Estimates, from a fitted model

Table. ML-estimated bandgap [eV].
NaInSn₀.₈Si₀.₂S₄: 2.63
Cu0.665Ga0.635Ge0.36S1.96O0.04 [I-42d]: 2.27
Tl₅Hf₂Cl₁₃: 4.32
PrAgSeO: 2.16
DyBr0.5Cl0.5O: 5.52
LiAg3TiSe4: 1.71
Pb₂Fe₄O₉F₂: 1.94
RbAs₀.₀₈P₀.₉₂PbS₄: 2.51
Na5AgSn2S7: 2.53
SnGePd₂S₇: 1.78
Gd₂ZnS₄ [I-43d, No. 220]: 2.78
Ga₀.₈₇₈In₀.₁₂₂P₀.₁₃Sb₀.₈₇: 0.69
YVS2O8: 2.78
MoSe0.04S1.96: 1.85
Er₀.₈₈Gd₀.₁₂VO₄: 3.70
Sr₃Sc₂P₄S₁₅.₈O₀.₂: 2.78